Surrogate-model predictions

Al2O3 [R-3c], P interstitial carrying total charge +3, corundum by ML-r2SCAN → long-range migration barrier 2.78 eV